Values estimated by a neural network for known or invented materials (not first-principles results):

Cs2Al2Si3O10 (space group Fdd2, no. 43)
functional: ML-r²SCAN
static dielectric constant ε0: 6.9

Cmcm BaPdS2(110) on R-3m Bi2Te2S(0001)
functional: ML-r2SCAN+rVV10 with HSE06 band edges
valence band offset ΔEv (positive if lower in Bi2Te2S): 0.44 eV

K2MgH3 (space group C2/c)
functional: ML-r²SCAN
effective mass of electrons: 0.82 m_0

rutile-type SiO2(100)–V(110) interface
functional: ML-r2SCAN+rVV10 with HSE06 band edges
electron injection barrier: 3.04 eV

Ca3CuSi2 (space group Pnma)
functional: ML-r²SCAN
ΔEf: -0.43 eV atom⁻¹

AgIn5Se8 (space group Pmma, no. 51)
functional: ML-r2SCAN+rVV10
isotropic average of the lattice thermal conductivity tensor at 300 K without isotopic disorder (phonon Boltzmann equation, r2SCAN meta-GGA): 1.30 W/(m K)

Al2Zn6As3P3 (space group Cm, no. 8)
functional: ML-r2SCAN and r2SCAN+rVV10
ε∞: 11.2

(ZnO)0.628(Ga2O3)0.282(SnO2)0.09 glass
functional: ML-r2SCAN+rVV10
remark: a learned potential made the glass
formation energy: -1.79 eV atom⁻¹

(SnO2)0.85(TeO2)0.15 glass
functional: ML-r2SCAN+rVV10
remark: a learned potential made the glass
Young modulus: 111 GPa

NaInO2 (space group C2/c)
functional: ML-HSE
predicted electronic band gap: 3.49 eV

amorphous Sb55Te14As4S27
functional: ML-r2SCAN+D3
remark: a learned potential made the glass
formation energy: -0.05 eV atom⁻¹

(La2O3)0.55(B2O3)0.45 glass
functional: ML-HSE
remark: a learned potential made the glass
predicted Eg including tail states: 5.44 eV

Ge31As7Se30S32 glass
functional: ML-r2SCAN+rVV10
remark: a learned potential made the glass
Young modulus: 18.6 GPa

ZnCdSe (Zn fraction 0.5)/AlAs0.3125P0.5625Sb0.125 heterostructure, coherently strained to (001)-oriented InP
functional: ML-HSE06+SOC
remark: this method failed a lab check
conduction band offset ΔEc (positive if lower in Zn0.5Cd0.5Se): 0.27 eV

1L PdS2 contacted by Ag(100)
functional: ML-r2SCAN+rVV10 with HSE06 band edges
remark: this method failed a lab check
electron injection barrier: 0.45 eV

TiP in contact with AlGaSb2(001)
functional: ML-r2SCAN with HSE06 band edges
remark: this method failed a lab check
electron injection barrier: 0.53 eV